Surrogate-model predictions

| Crystal | Method | Remark | Work of separation [J/m²] |
|---|---|---|---|
| HfN(100) grown on YOF(0001) | estimated r2SCAN+rVV10 | this method failed a lab check: work of separation | 1.2 |